In the case of Na3InAs4Se10, the room-temperature ML-estimated C13 is 13 GPa.